Estimated by a model fitted to DFT

[ML-estimated HSE06] monoclinic Ga2O3, interstitial Be atom paired with the Ti_Ga substitutional defect at nearest-neighbour distance (remark: shallow levels aren't counted): +2/0 thermodynamic level below the CBM = 0.13 eV
[ML-HSE06] diamond cubic Si (space group Fd-3m), Au on Si's site next to Ti on Si's site: binding energy (positive if they attract) (Au_Si(-1) + Ti_Si(0) → Au_Si–Ti_Si(-1)) = 0.71 eV
[ML-estimated HSE06] monoclinic HfO2, nearest-neighbour pair of N at an interstitial site and the V_O defect: binding energy of the complex formed via v_O(+2) + N_i(+1) → v_O–N_i(+3) = 0.49 eV
[estimated HSE06] α-quartz SiO2, complex of a single Mg atom replacing Si and substitutional I on the O site at nearest-neighbour separation: fixed-charge binding energy (q = +1) = 4.54 eV